Surrogate-model predictions

At the estimated HSE level, a complex of F replacing P and Zr replacing In in ZB InP shows a binding energy (positive if they attract) (F_P(0) + Zr_In(+1) → F_P–Zr_In(+1)) of 0.53 eV.
According to surrogate r²SCAN, Hf migration by the vacancy mechanism in ZnTe (space group F-43m) (zinc-blende, on Zn's site, paired with a vacancy of Zn, charge 0) has a migration barrier of 1.46 eV.